Surrogate-model predictions

litharge-type SnO, Ga_Sn substitution paired with magnesium at a tin site
functional: ML-HSE06
binding energy at E_F = the valence band's top: 0.08 eV